| Compound | Symmetry | Theory | Current spin polarization [%] |
|---|---|---|---|
| SrCoZnP | P4/nmm, #129 | ML-r2SCAN | 7 |
| Ba8Zr7ScIr2Au | Pmma, #51 | ML-r2SCAN | 0 |
| Ce6Zn23Ga2Ge8 | I4/mmm | ML-r2SCAN | -25 |
| Sr3LaW2Mo9 | P-3m1, #164 | ML-r2SCAN | 0 |
| Ni3GeSe4 | P-43m | ML-r2SCAN | 11 |
| Cr6FeRu5 | Immm, #71 | ML-r2SCAN | 18 |
| Ir2Sn | Pnma | ML-r2SCAN | 25 |
| Ta6Nb4Fe9Co6Si20 | P3m1, #156 | ML-r2SCAN | -2 |
| Zr3SbMn8 | Ama2, #40 | ML-r2SCAN | 5 |
| NpB | C222_1, #20 | ML-r2SCAN | -22 |
| Y3Mg8Sc2Ir | Amm2 | ML-r2SCAN | 0 |
| Nb3Ni8Pt | R3m | ML-r2SCAN | 3 |
| CuBeS2 | P-4m2, #115 | ML-r2SCAN | -14 |
| Fe6Mn2Ga | Immm | ML-r2SCAN | 67 |
| Ti3Rh8Ni | R3m | ML-r2SCAN | 0 |
| Zr7Sc4VSn4C4 | P2/m | ML-r2SCAN | -6 |